Machine-learning estimates (not calculations):

compound, space group, functional, result
Ba2Ga3Zn, "Cm, no. 8", ML-r2SCAN, compression modulus 36.7 GPa
GaRhZn2(111) surface, "Cmme, no. 67", ML-r2SCAN, E_surf 1.34 J/m^2